Predictions of a model fitted to DFT for possibly hypothetical materials (not first-principles results).

With ML-r2SCAN+rVV10, we obtain for Cs2CdSiSe4 in I-42m a formation energy from the elements of -1.1 eV per atom.
Calculations on LaW4B4 in P42/n with ML-r²SCAN yield a formation energy from the elements of -0.3 eV per atom.
With ML-r²SCAN, we obtain for Ag₇CuMgSr₆Ta in P3̄ a formation energy from the elements of -0.1 eV per atom.
Calculations on Nb18Fe3Co3Ge4Sb8 in P4/nmm with ML-r²SCAN yield a formation energy from the elements of -0.3 eV per atom.
With ML-r²SCAN, we obtain for BaBi₂S₄Sn in C222₁ a formation energy from the elements of -0.9 eV per atom.
Calculations on Ga₃KNa₈P₆ in Pnma with ML-r²SCAN yield a formation energy from the elements of -0.6 eV per atom.
Calculations on Cu₂O₄Ta in P4₁22 with ML-r²SCAN yield a formation energy from the elements of -1.8 eV per atom.
Calculations on GeO₇RuSr₃ in I4mm with ML-r2SCAN+U yield a formation energy from the elements of -2.5 eV per atom.